Estimated by a model fitted to DFT

1. monoclinic HfO2, Li at an interstitial site and a single Te atom replacing O on neighbouring sites: ML-estimated HSE06 (remark: shallow levels aren't counted) energy of the +3/+1 transition above the valence band top 1.84 eV
2. bixbyite In2O3, Mn on In's site next to interstitial F: surrogate HSE06 (remark: shallow levels aren't counted) transition level above valence band (0/-1) 1.87 eV
3. α-Al2O3, Na substituting for Al paired with an extra, interstitial Li atom: surrogate HSE06 (remark: shallow levels aren't counted) thermodynamic charge transition level (+2/+1) from the valence band 0.32 eV
4. wurtzite GaN, Re_Ga-Si_Ga pair: estimated HSE06 (remark: shallow levels aren't counted) ε(+1/0) − E_V 2.56 eV
5. monoclinic Ga2O3, nearest-neighbour configuration of substitutional Sr on the Ga site and Li on the Ga sublattice: surrogate HSE06 (remark: shallow levels aren't counted) -2/-3 thermodynamic level (from VBM) 2.48 eV
6. zinc-blende InP [F-43m], sulfur replacing a phosphorus atom beside hafnium substituting for indium: estimated HSE06 (remark: shallow levels aren't counted) +1/0 ionization level above the VBM 1.3 eV
7. bulk 2H-WS2, complex of copper in place of one tungsten atom and substitutional tin on the tungsten sublattice: ML-estimated HSE06 (remark: shallow levels aren't counted) location of ε(-2/-3) above the valence band edge 1.06 eV
8. diamond cubic Si, As in place of one Si atom next to an extra, interstitial Cr atom: estimated HSE06 (remark: shallow levels aren't counted) +2/+1 charge-state transition energy above the VBM 0.61 eV
9. alpha-quartz SiO2 [P3221], nearest-neighbor pair of yttrium in place of one silicon atom and a carbon atom occupying an oxygen site: surrogate HSE06 (remark: shallow levels aren't counted) (+3/+1) level measured from the valence band maximum 1.64 eV
10. Hf0.5Zr0.5O2 in hafnia's polar orthorhombic form, with Hf and Zr in alternate (001) planes, nearest-neighbor pair of a Co_i interstitial and a Li_Hf substitution: ML-HSE06 (remark: shallow levels aren't counted) transition level for +2/+1 relative to the VBM 1 eV
11. zinc-blende ZnS [F-43m], extra, interstitial Mn atom beside a Zr atom occupying a Zn site: surrogate HSE06 (remark: shallow levels aren't counted) position of the +4/+3 level above the VBM 0.29 eV
12. diamond, nearest-neighbor pair of a Mg_C substitution and a Ga_C substitution: ML-estimated HSE06 (remark: shallow levels aren't counted) location of ε(0/-1) above the valence band edge 1.68 eV
13. SiGe, ordered as zinc blende (the real alloy is random), F atom at an interstitial site beside S replacing a Ge atom: ML-predicted HSE06 (remark: shallow levels aren't counted) +1/-1 ionization level above the VBM 1.01 eV
14. 3C-SiC, nearest-neighbour configuration of the Hf-on-Si substitution and a single H interstitial: ML-estimated HSE06 (remark: shallow levels aren't counted) thermodynamic charge transition level (+1/-1) from the valence band 1.82 eV
15. diamond-cubic Ge [Fd-3m], Te_Ge substitutional defect immediately neighbouring interstitial Li: ML-predicted HSE06 (remark: shallow levels aren't counted) transition level above valence band (+3/+1) 0.44 eV
16. wurtzite AlN, extra, interstitial potassium atom beside an iron atom occupying an aluminum site: ML-predicted HSE06 (remark: shallow levels aren't counted) location of ε(0/-1) above the valence band edge 5.54 eV
17. monoclinic ZrO2, extra Ni atom between lattice sites directly beside a single N interstitial: estimated HSE06 (remark: shallow levels aren't counted) ε(+5/+4) above the valence band maximum 0.72 eV
18. tetragonal SrTiO3, Ca_Ti-Mg_Ti pair: ML-estimated HSE06 (remark: shallow levels aren't counted) +1/0 thermodynamic level (from VBM) 0.45 eV
19. beta-Si3N4 [P63/m], single C atom replacing Si and one Na atom in place of a host Si atom on neighbouring sites: estimated HSE06 (remark: shallow levels aren't counted) transition level above valence band (+1/0) 0.64 eV
20. crystalline InGaZnO4, with Ga and Zn ordered in rows, complex of F in place of one O atom and Mg substituting for In: ML-predicted HSE06 (remark: shallow levels aren't counted) ε(+1/0) − E_V 0.08 eV
21. rutile TiO2, Ta occupying one Ti site adjacent to the Br-on-O substitution: ML-HSE06 (remark: shallow levels aren't counted) transition level above valence band (+2/+1) 3.08 eV